Estimates, from a fitted model

For each compound: ML-estimated volume per atom [Å³]; ML-estimated enthalpy of formation ΔH_f [eV/atom]; ML-estimated shear modulus μ [GPa]; ML-estimated bulk modulus [GPa]; ML-estimated Debye temperature Θ_D [kelvin]
NaZn5 | 17.54 -0.09 33.0 55 320
Ce2Se2SiP2 [P-3m1, no. 164] | 24.5 -1.50 32.5 64 270
EuFeSe2O8 | 13.70 -1.68 31.8 63 320
In0.92Ga0.08As | 27.5 -0.29 29.3 60 250
Na2CoCuF7 | 12.36 -2.42 22.1 46.7 350
MnO5N8K6 | 17.74 -0.92 10.9 25.7 260
KNaLaF5 [P2_1/c, no. 14] | 15.63 -3.73 21.6 43.5 320
Yb0.2Tb0.8As | 24.4 -1.59 50 86 270
Os2Cd7O7 | 14.69 -1.11 37.0 124 260
YLi | 27.2 0.02 13.2 29.7 260
PtClF | 18.27 -0.80 14.5 41.1 170
CdTeCH4N | 14.56 -0.13 7.9 14.7 180
KBiTe2 [R-3m, no. 166] | 36.3 -0.61 16.0 28.7 170
Mn5Te4Se12F2 | 23.7 -0.56 18.3 33.9 200
Ti2Si3 | 14.43 -0.65 110 145 670
CeH2SO5F | 11.47 -2.29 27.3 56 380